Neither calculated nor measured, every value below is a machine-learned model's estimate of what the named method would find. Some random noise has been added.

For a defect pair of Cr replacing W and an interstitial Hf atom (Cr$_\text{W}$–Hf$_\text{i}$) in 2H-WS$_{2}$, the binding energy (neutral defects, positive means attraction) at the surrogate hybrid DFT (HSE06) level of theory is 1.1 eV.
When the (V_N + P_Al) complex in AlN is treated with surrogate hybrid DFT (HSE06), the binding energy (positive if they attract) (between neutral defects) is about 1.0 eV.
In the case of chromium on the germanium site next to cadmium on the germanium site in rutile germanium(IV) oxide, the binding energy E_b for neutral pair from neutral constituents (energy cost of separating the pair) from surrogate hybrid DFT (HSE06) is about 1.49 eV.
For the binding energy (positive if they attract) (between neutral defects) for a complex of a Mo monovacancy and the vanadium interstitial in 2H-molybdenum disulfide (P6₃/mmc, No. 194), the surrogate hybrid DFT (HSE06) value is 6.63 eV.
